Within ML-HSE06+SOC, the junction between AlGaN (18.75% Al) and zinc oxide, pseudomorphic on In0.0625Al0.9375N(0001) (remark: this method failed a lab check) is found to have a valence band lineup (first layer measured from the second layer) of -0.27 eV. the junction between Zn0.9375Mg0.0625S0.9375Te0.0625 and In0.375Al0.0625Ga0.5625P, pseudomorphic on GaAs(001) was studied in ML-HSE06+SOC (remark: this method failed a lab check), where its valence band lineup (first layer measured from the second layer) equals -0.58 eV. the junction between AlGaAs (87.5% Al) and In0.625Al0.375As0.875Sb0.125, pseudomorphic on GaAs(001) was studied in ML-HSE06+SOC (remark: this method failed a lab check), where its valence band lineup (first layer measured from the second layer) equals -0.74 eV. Within ML-HSE06+SOC, In0.9375Al0.0625As0.9375Sb0.0625/GaAs0.0625Sb0.9375 on ZnTe(110) (remark: this method failed a lab check) is found to have a valence band lineup (first layer measured from the second layer) of -0.55 eV. the junction between InGaAs (68.75% In) and GaAsSb (25% Sb), pseudomorphic on InP(001) was studied in ML-HSE06+SOC (remark: this method failed a lab check), where its valence band lineup (first layer measured from the second layer) equals -0.25 eV. Within ML-HSE06+SOC, GaSb/GaAs0.3125Sb0.6875 on InP(001) (remark: this method failed a lab check) is found to have a valence band lineup (first layer measured from the second layer) of 0.27 eV. Within ML-HSE06+SOC, the junction between SiGe (50% Ge) and SiGe (75% Ge), pseudomorphic on Si(001) (remark: this method failed a lab check) is found to have a valence band lineup (first layer measured from the second layer) of -0.27 eV. the junction between In0.3125Al0.5Ga0.1875As0.0625P0.9375 and In0.375Al0.375Ga0.25P, pseudomorphic on AlAs(001) was studied in ML-HSE06+SOC (remark: this method failed a lab check), where its valence band lineup (first layer measured from the second layer) equals -0.01 eV.